Machine-learning estimates, not calculations

In on Hf's site next to interstitial O in monoclinic HfO2 (P21/c) was studied in surrogate HSE06, where its binding energy (positive if they attract) (In_Hf(-1) + O_i(-2) → In_Hf–O_i(-3)) equals -0.25 eV. The C(Si)-Sc(C) complex in beta-SiC was studied in ML-HSE06, where its binding energy (positive if they attract) (C_Si(0) + Sc_C(+2) → C_Si–Sc_C(+2)) equals 2.46 eV. Within estimated HSE06, the V(O)-Co(i) complex in theta-Al2O3 is found to have a binding energy (positive if they attract) (v_O(+1) + Co_i(+1) → v_O–Co_i(+2)) of 0.4 eV. Within ML-HSE06, the Nb(Ga)-Zn(Ga) complex in GaN is found to have a binding energy (positive if they attract) (Fermi level at mid-gap) of 1.1 eV. Within ML-HSE06, Re on Si's site next to interstitial O in alpha-quartz SiO2 (P3221) is found to have a binding energy (positive if they attract) (Re_Si(+1) + O_i(0) → Re_Si–O_i(+1)) of 2.88 eV.